Estimates, from a fitted model

Columns: ML-estimated bandgap [electronvolts]; ML-estimated highest Γ-point phonon frequency [cm⁻¹]; ML-estimated average volume per atom [Å³]
Cs2Te3Mo3O16, 3.2 990 16.14
Rb3AlAs2, 1.3 380 35.1
F8H20Br4O2Mo, 3.6 2900 12.10
K2Hg3Ti2Se8 (potassium mercury titanium selenide), 1.6 350 28.3
Ba0.05Sr1.95V3HO9, 1.7 1600 12.50
Ba0.6Sr0.4ZnAsF, 1.4 280 20.6
Y0.99Sc0.01N (yttrium scandium nitride), 1.8 280 14.45
Sb1.3Bi0.7Te1.3Se1.7 (R-3m), 0.27 180 29.6
EuIn2Rh4Ge4, 0.42 310 18.19
CdRb2SiS4, 3.5 560 27.6
CrCl1.92I0.08, 3.1 370 23.5
GaAs0.9Sb0.1, 1.1 270 23.2
CsYbO2, 4.2 510 18.15
Rb2Sn0.85Re0.15Br3Cl3, 2.2 300 31.7
RbEuCl3 (rubidium europium chloride), 3.0 220 32.9
Sr2Si0.75Ti0.25O4, 4.1 990 14.28
GeS0.32Se0.68, 1.3 280 22.0
K16Sb2N8O, 1.3 680 24.7
CsZn0.1W1.9O6 (cesium zinc tungsten oxide), 3.3 1000 15.65
TlAl3As2Se2, 1.6 420 24.7
In0.7Ga1.3O3 (indium gallium oxide), 3.8 730 11.24
HfSeO, 2.5 540 16.52
MnCl4 (manganese chloride), 1.7 430 24.6
K2SnAg2S4 (potassium tin silver sulfide), 2.5 360 25.8